Estimates, from a fitted model

Columns: ML-estimated index of refraction; ML-estimated rigidity modulus [GPa]; ML-estimated bulk modulus [GPa]; ML-estimated melting temperature [K]; ML-estimated high-frequency dielectric constant
LiNiCl₃ = 1.8 12.6 26 832 3.1
SrYGe4N7 = 2.3 79 150 1871 5.1
MgIn₂Te₄ = 2.9 13.2 26 1057 7.6
Y₆Ga₅Bi₃O₂₁ = 2.1 53 120 1719 4.1
monoclinic CeZr₂F₁₂ (C2/m) = 1.5 28.0 44 973 2.2
SrSm2O4 = 2.0 59 110 2357 4.1
MnPdF₆ = 1.9 23.6 25 754 3.5
K₂NdI₅ = 2.0 6.7 13 834 3.8
Os₂SeF₁₄ = 1.6 9.1 16 417 2.7
ZrSbO₄F = 1.8 60 110 1753 3.4
Zn₆Si₂HN₇ = 2.1 66 140 1593 4.5
orthorhombic Cd₀.₁₈Cu₀.₈₂Ti₂O₅ (Cmcm) = 2.3 64 160 1702 5.2
LiBC4O4 = 1.6 15.6 31 821 2.7
CaMgGe2O6 = 1.8 62 110 1675 3.1
K2GeSb2 = 3.0 8.4 18 817 7.5
ZnCS3 = 2.2 14.9 29 757 5.0